Surrogate-model predictions

According to surrogate r2SCAN, the interstitial W atom in charge state +6 in Al2O3 (corundum) has a long-range migration barrier of 5.02 eV.
At the ML-predicted HSE06 level, Ge atom at an interstitial site carrying total charge +4 in Cu2O in Pn-3m (cuprite) shows a rate-limiting migration barrier of 0.88 eV.
At the ML-r2SCAN level, interstitially diffusing As carrying total charge +1 in ZnS in F-43m (zinc-blende) shows a migration barrier of 0.78 eV.
According to ML-r2SCAN, Cl on N moving with a neighbouring V_N in the +1 charge state in AlN in P63mc (wurtzite) has a long-range migration barrier of 5.07 eV.
At the ML-estimated r2SCAN level, interstitial W diffusion in Si2N2O in Cmc21 (orthorhombic, charge 0) shows a migration barrier of 0.89 eV.
According to ML-predicted r2SCAN, Fe migration by the interstitial mechanism in GaN in P63mc (wurtzite, charge 0) has a kinetic barrier to long-range diffusion of 0.91 eV.
According to ML-predicted HSE06, Ga migration by the interstitial mechanism in ZrO2 in P42/nmc (tetragonal, charge +3) has a migration barrier of 1.93 eV.
At the ML-HSE06 level, the -2 state of S on the P site paired with a P vacancy in zinc-blende InP shows a migration energy of 2.42 eV.
At the estimated DFT (r2SCAN) level, the vanadium–vacancy pair moving on the Nb sublattice in Nb (niobium) in Im-3m (bcc) shows a migration barrier of 1.07 eV.
At the ML-predicted r2SCAN level, Co_i(+2) in TiO2 in P42/mnm (rutile) shows a migration energy of 0.75 eV.
According to ML-estimated r2SCAN, Co in interstitial configuration in the +3 charge state in BN (hexagonal) has a rate-limiting migration barrier of 0.84 eV.
At the ML-predicted r2SCAN level, Ru on interstitial sites with charge +4 in wurtzite ZnO shows a kinetic barrier to long-range diffusion of 1.54 eV.
At the ML-estimated HSE06 level, migration of interstitial Hf in GaAs in F-43m (zinc-blende, charge 0) shows a migration enthalpy of 1.64 eV.
At the ML-HSE06 level, Cu substituting Mg and migrating via a Mg vacancy [-3] in MgO in Fm-3m (rock-salt) shows an energy barrier for diffusion (excluding formation) of 1.73 eV.
According to estimated HSE06, Se in interstitial configuration carrying total charge -2 in SrTiO3 in I4/mcm (tetragonal) has a migration barrier of 1.49 eV.
At the ML-estimated HSE06 level, diffusing Mo interstitials in charge state +6 in hafnon, HfSiO4 shows a hopping barrier for long-range diffusion of 1.81 eV.